InSiAsS [R3m] / ML-r²SCAN and r²SCAN+rVV10 / static permittivity: 10.0
AlP (aluminum phosphide) [F$\bar{4}$3m, #216], silicon dopant on a phosphorus site (Si$_{P}$) / ML-HSE06 (remark: further charges may be stable) / transition level above valence band (0/-1): 0.80 eV
Ti3RhSn3Ge2 [P-62m] / ML-HSE06 / estimated band gap: 0.00 eV
C$_{14}$H$_{14}$Cl$_{2}$MgN$_{2}$O$_{2}$ [P$\bar{1}$, #2] / ML-r²SCAN+rVV10 / bulk modulus: 15.2 GPa
La$_{11}$Ga$_{3}$Ir$_{3}$Rh$_{7}$ [Cm, #8] / ML-r2SCAN / plasma frequency: 2.08 eV
Sr$_{2}$Sc$_{6}$Fe$_{2}$SiGe$_{3}$ [P4/mmm, #123] / ML-r2SCAN / bulk modulus: 62 GPa
interface between Ti (0001) and monazite-structured LaPO$_{4}$ (001) / ML-r²SCAN+rVV10 (remark: this method failed a lab check) / work of separation: 1.67 J/m²
Sr2AlH3O7 [Pm], interstitial H / ML-HSE06 (remark: further charges may be stable) / transition level above valence band (0/-1): 1.94 eV
TaNi$_{2}$ (001) contact to SrSe (100) / ML-r²SCAN+rVV10 with HSE06 band edges (remark: this method failed a lab check) / electron barrier: 0.69 eV
Ti5C4H [P3m1], Ti and C on each other's sites, charge: 0 / ML-r2SCAN / energy to exchange two nearby atoms: 8.72 eV
Ba$_{3}$SiO$_{5}$ (tribarium silicate) [P4/ncc, #130], (001) surface, from the bulk band edges / ML-r2SCAN / ionization potential: 2.48 eV
Sc$_{4}$As$_{3}$P [Cmmm, #65] / ML-r2SCAN / shear modulus: 64 GPa
Ru$_2$NdO$_5$ [C2/c, monoclinic] / ML-r2SCAN / mean linear thermal expansion at 300 K: 5.5 ppm/K
FeScTaO5 [P-1], at 300 K / ML-r²SCAN+U / isotopically pure lattice thermal conductivity: 4.2 W/(m K)
ZnSnP$_{2}$ (100) with a ZnSe (100) overlayer / ML-r²SCAN+rVV10 (remark: this method failed a lab check) / work of separation: 1.62 J/m²
ScMnSn$_{2}$ [Pbam, #55] / ML-r2SCAN / plasma frequency: 2.53 eV
NiPd6Ga2 [C2/m] / ML-r2SCAN / plasma frequency: 4.17 eV
a-(SiO$_{2}$)$_{0.85}$(TiO$_{2}$)$_{0.15}$ / ML-r2SCAN (remark: a learned potential made the glass) / formation energy: -2.94 eV/atom
Gd3Si5 on N-terminated diamond(111) / ML-r2SCAN / interface energy: 3.34 J/m²
Fr$_{2}$NbAtBr$_{5}$ [I4mm, #107] / ML-r²SCAN+rVV10 / bulk modulus: 15.0 GPa
Fe$_{2}$VO(P$_{2}$O$_{7}$) [P2$_{1}$/c, #14], (100) surface, from the bulk band edges / ML-HSE06 / ionization potential: 6.06 eV
BiSe (bismuth monoselenide) [P$\bar{3}$m1, #164] / ML-r²SCAN+rVV10 / mean linear thermal expansion at 300 K: 15.1 ppm/K
La$_{2}$MoCrC$_{3}$ [Cm, #8] / ML-r2SCAN / shear modulus: 61 GPa
a-Al$_{2}$O$_{3}$–HfCa interface / ML-r2SCAN (remark: a learned potential made the glass) / unrelaxed work of separation: 2.76 J/m²
SrPdMg$_{2}$ [Cmcm, #63] / ML-r2SCAN / bulk modulus: 38.5 GPa
MoTe$_{2}$ (molybdenum ditelluride) [P6$_{3}$/mmc, #194], iridium dopant on a tellurium site (Ir$_{Te}$), in the growth that favours it most / ML-r²SCAN+rVV10 with HSE06 band edges (remark: further charges may be stable) / formation energy with Fermi level in mid gap: 2.28 eV
SrZnGe [P63/mmc], (10-10) surface / ML-r2SCAN / surface energy: 1.04 J/m²
PbSnO$_{3}$/KTa$_{0.75}$Nb$_{0.25}$O$_{3}$ heterojunction, pseudomorphic on SrTiO$_{3}$(001) / an ML model of a dielectric-dependent hybrid + spin-orbit coupling (remark: this method failed a lab check) / electron barrier from the first layer into the second: -0.36 eV
C$_{4}$S$_{2}$F$_{12}$ [P2$_{1}$/c, #14] / ML-HSE06 / electronic permittivity: 2.15
TaRu–AlSb (001) interface / ML-r2SCAN / interface energy: 0.31 J/m²
a-Ge$_{29}$Si$_{17}$Te$_{54}$ / ML-r2SCAN (remark: a learned potential made the glass) / static dielectric constant: 19.6
PbCu16Al7Ge8Te32 [P-4] / ML-HSEsol / estimated band gap: 0.00 eV